Estimates for ideal, clean interfaces

Compound & Theory & Remark & Interface separation energy [J/m^2] \\
\hline
SrMg(110) [Pm-3m] deposited on RuO2(101) [P42/mnm] & ML-estimated r2SCAN+rVV10 & - & 3.34 \\
CuAu(101) [P4/mmm] deposited on HfW2(111) [Fd-3m] & ML-estimated r2SCAN+rVV10 & - & 4.02 \\
YH2(111) [Fm-3m] deposited on Na(110) [Im-3m] & ML-estimated r2SCAN+rVV10 & - & 0.55 \\
CsS(011) [Immm] deposited on RbHoSe2(10-14) [R-3m] & ML-estimated r2SCAN+rVV10 & - & 0.3 \\
Ca2SnO4(010) [Pbam] deposited on RbCl(100) [Fm-3m] & ML-estimated r2SCAN+rVV10 & - & 0.67 \\
NbN(100) [Fm-3m] deposited on Sc3InN(100) [Pm-3m] & ML-estimated r2SCAN+rVV10 & - & 3.98 \\
NbN(100) [Fm-3m] deposited on GeSb2Te4(0001) [R-3m] & ML-estimated r2SCAN+rVV10 & this method failed a lab check: work of separation & 0.8 \\
CoB(001) [Pnma] deposited on Zr2Ni(110) [I4/mcm] & ML-estimated r2SCAN+rVV10 & - & 5.1 \\
HfMo2(111) [Fd-3m] deposited on HfS2(0001) [P-3m1] & ML-estimated r2SCAN+rVV10 & this method failed a lab check: work of separation & 1.99 \\
AlGaN2(010) [Pmc21] [wurtzite (10-10)] deposited on SrCaSi(001) [Pnma] & ML-estimated r2SCAN+rVV10 & - & 1.55 \\
P63/mmc CrSb(10-10) on R-3m KErS2(10-14) & ML-estimated r2SCAN+rVV10 & this method failed a lab check: work of separation & 0.51 \\
ZrSi2(010) [Cmcm] deposited on VTc(111) [Pm-3m] & ML-estimated r2SCAN+rVV10 & - & 5.37 \\